Estimates, from a fitted model

For each compound: ML-estimated Debye temperature Θ_D [K]; ML-estimated highest zone-centre phonon frequency [cm⁻¹]; ML-estimated total thermal conductivity [W/(m K)]; ML-estimated bulk modulus [GPa]
Mn2AlGe2 is 403 352 8.6 95
Te0.9W0.1O2 is 253 860 1.68 51
Gd2Si5Ni3 is 423 414 17.0 132
SrPdAl3 is 348 316 31.1 73
Cr0.6Mn0.4Sn is 301 244 5.3 73
Sr0.94Fe4Sb12.03P0.05 is 291 255 1.81 89
monoclinic AgSbPbSe3 (P21/c) is 160 189 0.355 37.6
KSrSb is 201 148 1.45 25.3
Hf0.92Ti0.08 is 232 151 18.9 107
Y0.25Nb3Fe0.75Se10 is 219 311 1.23 43.5
Pb0.91Sn0.09Se0.9Te0.1 is 177 61.1 0.98 49.9
Sc3Pd is 262 243 2.67 80
orthorhombic LiCaSn2 (Cmcm) is 234 294 15.5 38.0
SrCo2As1.76Sb0.24 is 266 276 12.6 65
CrNbSi is 509 452 7.8 196
Sm24.7Tb1.3Ru8In9 is 196 193 0.80 63